Estimated by a model fitted to DFT

Calculations on the potassium(110)/anatase-type titanium dioxide (101) interface with estimated r2SCAN+rVV10 (remark: this method failed a lab check: a work of adhesion's change between two substrates) yield a work of separation of 1.05 J/m².
Calculations on P6/mmm hafnium diboride (10-11) with a P6/mmm YCu₅(11-21) overlayer with estimated r2SCAN+rVV10 yield a work of separation of 3.43 J/m².
Calculations on F-43m indium phosphide (110) with a Pnma titanium monoboride (001) overlayer with estimated r2SCAN+rVV10 (remark: this method failed a lab check: work of separation) yield a work of separation of 2.27 J/m².
With estimated r2SCAN+rVV10, we obtain for Fm-3m ScB12(110) on Fm-3m SrSe(100) (remark: this method failed a lab check: work of separation) a work of separation of 1.16 J/m².
With estimated r2SCAN+rVV10, we obtain for P63/mmc Be(0001) on Fm-3m LaSb(100) a work of separation of 1.39 J/m².
With estimated r2SCAN+rVV10, we obtain for I-42d silver gallium telluride (110) with an I4/mmm NbGa₃(101) overlayer (remark: this method failed a lab check: work of separation) a work of separation of 1.54 J/m².
Calculations on Pbcn calcium metaniobate (100) with a P6₃/mmc titanium(0001) overlayer with estimated r2SCAN+rVV10 (remark: this method failed a lab check: work of separation) yield a work of separation of 0.82 J/m².
Calculations on Cmcm YSi(001) on Im-3m Mo(110) with estimated r2SCAN+rVV10 yield a work of separation of 3.05 J/m².
Calculations on the lead(001)/Zr-terminated strontium zirconate (010) interface with estimated r2SCAN+rVV10 (remark: this method failed a lab check: a work of adhesion's change between two substrates) yield a work of separation of 0.61 J/m².
With estimated r2SCAN+rVV10, we obtain for P4/nmm lanthanum oxyfluoride (101) with a Pm-3m scandium trialuminide (100) overlayer (remark: this method failed a lab check: work of separation) a work of separation of 1.01 J/m².
With estimated r2SCAN+rVV10, we obtain for P6/mmm NbAu₂(11-20) with a P6₃/mmc ruthenium(10-11) overlayer a work of separation of 4.71 J/m².
Calculations on Pm-3m LuPd(100) on P-3m1 PtTe2(0001) with estimated r2SCAN+rVV10 yield a work of separation of 2.23 J/m².
Calculations on I4₁/a barium molybdate (101) with a R-3m diyttrium carbide (0001) overlayer with estimated r2SCAN+rVV10 (remark: this method failed a lab check: work of separation) yield a work of separation of 1.69 J/m².
Calculations on Ce(111) on NiGe(011) (MnP structure) with estimated r2SCAN+rVV10 (remark: this method has passed no lab check, and failed one on pairs that react) yield a work of separation of 3.1 J/m².
Calculations on Fm-3m AcH2(111) on Cmcm ZrSi2(021) with estimated r2SCAN+rVV10 yield a work of separation of 1.78 J/m².
Calculations on P-3m1 GST(0001) with a Fm-3m silver(110) overlayer with estimated r2SCAN+rVV10 (remark: this method failed a lab check: work of separation) yield a work of separation of 0.88 J/m².
Calculations on P2₁/m Nb₂Se₃(10-1) with a P6/mmm ThNi₂(0001) overlayer with estimated r2SCAN+rVV10 yield a work of separation of 1.93 J/m².
Calculations on Fm-3m CdF2(111) on Fd-3m Si(100) with estimated r2SCAN+rVV10 yield a work of separation of 1.31 J/m².
With estimated r2SCAN+rVV10, we obtain for C2/m niobium diantimonide (20-1) with an Im-3m sodium(100) overlayer a work of separation of 1.1 J/m².
Calculations on P-3m1 lanthanum oxyselenide (0001) with an I4₁/amd dimolybdenum nitride (001) overlayer with estimated r2SCAN+rVV10 (remark: this method failed a lab check: work of separation) yield a work of separation of 1.27 J/m².
Calculations on Fm-3m lanthanum monotelluride (100) with a R3m nickel(II) sulfide (02-21) overlayer with estimated r2SCAN+rVV10 yield a work of separation of 1.85 J/m².
With estimated r2SCAN+rVV10, we obtain for R-3m cuprous chromite (11-20) with an I-42d silver aluminum sulfide (103) overlayer a work of separation of 1.8 J/m².
With estimated r2SCAN+rVV10, we obtain for Pnna GeAsSe(001) with a Pm-3n trimolybdenum silicide (100) overlayer (remark: this method failed a lab check: work of separation) a work of separation of 2.14 J/m².
With estimated r2SCAN+rVV10, we obtain for Fm-3m NaI(100) on Pa-3 MgTe2(100) a work of separation of 0.19 J/m².
With estimated r2SCAN+rVV10, we obtain for Pm-3m TbZn(100) with an I4₁/amd dimolybdenum nitride (001) overlayer a work of separation of 3.36 J/m².
With estimated r2SCAN+rVV10, we obtain for P6₃/mmc ruthenium(0001) with a P6₃/mmc cobalt(10-10) overlayer a work of separation of 4.41 J/m².
With estimated r2SCAN+rVV10, we obtain for Pm-3m thallium chloride (110) with an I4/mmm tungsten disilicide (001) overlayer (remark: this method failed a lab check: work of separation) a work of separation of 0.74 J/m².
Calculations on Pm-3m rubidium calcium fluoride (100) with an I4₁/amd tungsten monoboride (112) overlayer with estimated r2SCAN+rVV10 (remark: this method failed a lab check: work of separation) yield a work of separation of 1 J/m².
Calculations on C2/c Y2SiO5(11-1) on P21/m In6S7(001) with estimated r2SCAN+rVV10 yield a work of separation of 0.65 J/m².
With estimated r2SCAN+rVV10, we obtain for I4/mmm WSi2(110) on P63mc ZnS(0001)A (remark: this method failed a lab check: work of separation) a work of separation of 1.36 J/m².
Calculations on Fd-3m SrPd2(100) on Fm-3m Pt(111) with estimated r2SCAN+rVV10 yield a work of separation of 2.99 J/m².
With estimated r2SCAN+rVV10, we obtain for Pm-3m LaPd₃(100) with a P6₃/mmc AuSn(10-10) overlayer a work of separation of 2.6 J/m².